Machine-learning estimates, not calculations

* monoclinic ZrSe3(001) on top of trigonal SrSb2O6(11-20): ML-estimated r2SCAN+rVV10 work of separation 0.3 J/m²
* TaN(10-10) (P-62m) on top of cubic SrTl(110): ML-estimated r2SCAN+rVV10 work of separation 2.5 J/m²
* orthorhombic Au2O3(110) on top of cubic Co3O4(100): ML-estimated r2SCAN+rVV10 work of separation 2.7 J/m²
* rhombohedral KLaTe2(0001) on top of trigonal SrZn2P2(0001): ML-estimated r2SCAN+rVV10 work of separation 0.3 J/m²
* cubic Cu(111) on top of hexagonal NbB2(10-11): ML-estimated r2SCAN+rVV10 work of separation 3.2 J/m²
* orthorhombic W2C(101) on top of orthorhombic Cu2ZnSiS4(010): ML-estimated r2SCAN+rVV10 (remark: this method failed a lab check: work of separation) work of separation 2 J/m²
* cubic NiMnSb(111) on top of cubic Ta(110): ML-estimated r2SCAN+rVV10 work of separation 3.7 J/m²
* Cr(110)/Hf-terminated HfB2(0001) interface: ML-estimated r2SCAN+rVV10 (remark: this method has passed no lab check, and failed one on pairs that react) work of separation 5 J/m²